Estimated by a model fitted to DFT

- TaN(10-10) (P-62m)/hexagonal Pt2Ge(10-10) interface: ML-estimated r2SCAN+rVV10 interfacial work of separation 3.64 J/m²
- orthorhombic CuSe2(001)/rhombohedral RbTmS2(10-11) interface: ML-estimated r2SCAN+rVV10 (remark: this method failed a lab check: work of separation) interfacial work of separation 0.62 J/m²
- Ag(001) on NaTaO3(010) (orthorhombic perovskite structure): ML-estimated r2SCAN+rVV10 (remark: this method failed a lab check: a work of adhesion's change between two substrates) interfacial work of separation 0.57 J/m²
- trigonal Ta2C(10-10)/cubic BAs(100) interface: ML-estimated r2SCAN+rVV10 (remark: this method failed a lab check: work of separation) interfacial work of separation 4.08 J/m²
- P63/mmc V2GaC(0001) on Pm-3n Nb3Pt(100): ML-estimated r2SCAN+rVV10 interfacial work of separation 5.11 J/m²
- hexagonal Dy(0001)/Cu3Au-type HfIr3(111) interface: ML-estimated r2SCAN+rVV10 interfacial work of separation 4.2 J/m²
- tetragonal CuAl2(101)/hexagonal NbAu2(10-10) interface: ML-estimated r2SCAN+rVV10 interfacial work of separation 3.75 J/m²
- tetragonal Mo3B2(201)/pyrite CuS2(100) interface: ML-estimated r2SCAN+rVV10 interfacial work of separation 2.73 J/m²
- cubic TiC(100)/tetragonal KN3(001) interface: ML-estimated r2SCAN+rVV10 (remark: this method failed a lab check: work of separation) interfacial work of separation 0.95 J/m²
- monoclinic CoGe(100)/α-Bi2Ti4O11(100) interface: ML-estimated r2SCAN+rVV10 (remark: this method failed a lab check: work of separation) interfacial work of separation 0.51 J/m²
- cubic CoGa(110)/monoclinic HfTe3(001) interface: ML-estimated r2SCAN+rVV10 interfacial work of separation 1.55 J/m²
- tetragonal BaHI(001)/trigonal BeF2(10-11) interface: ML-estimated r2SCAN+rVV10 interfacial work of separation 0.33 J/m²
- tetragonal LuVO4(100)/orthorhombic Cu2ZnSiS4(010) interface: ML-estimated r2SCAN+rVV10 interfacial work of separation 0.81 J/m²
- trigonal MgBr2(0001)/SiO2(101) (P41212) interface: ML-estimated r2SCAN+rVV10 interfacial work of separation 0.67 J/m²
- cubic HfC(100)/tetragonal Ir3Si(001) interface: ML-estimated r2SCAN+rVV10 interfacial work of separation 3.79 J/m²
- Sb(0001) deposited on Pt-ended PtCoO2(0001): ML-estimated r2SCAN+rVV10 (remark: this method has passed no lab check, and failed one on pairs that react) interfacial work of separation 2.87 J/m²
- cubic Mg2Si(110)/orthorhombic CaBr2(010) interface: ML-estimated r2SCAN+rVV10 interfacial work of separation 0.85 J/m²
- orthorhombic Ir2Si(001)/rutile-type IrO2(100) interface: ML-estimated r2SCAN+rVV10 interfacial work of separation 2.87 J/m²
- cubic RuGe(100)/TiO2(100) (P42/mnm) interface: ML-estimated r2SCAN+rVV10 interfacial work of separation 0.71 J/m²
- Al(111) on TiSi2(001) (C49 structure): ML-estimated r2SCAN+rVV10 (remark: this method has passed no lab check, and failed one on pairs that react) interfacial work of separation 2.08 J/m²
- Nb(110) on Pd2Si(11−21) (Fe2P structure): ML-estimated r2SCAN+rVV10 (remark: this method has passed no lab check, and failed one on pairs that react) interfacial work of separation 3.75 J/m²
- orthorhombic SrSnO3(010)/NaCl-type TbN(100) interface: ML-estimated r2SCAN+rVV10 interfacial work of separation 2 J/m²
- chalcopyrite CaGeN2(110)/monoclinic La2SiO5(100) interface: ML-estimated r2SCAN+rVV10 interfacial work of separation 1.37 J/m²
- trirutile MgSb2O6(001)/rutile-type CoF2(110) interface: ML-estimated r2SCAN+rVV10 interfacial work of separation 1.46 J/m²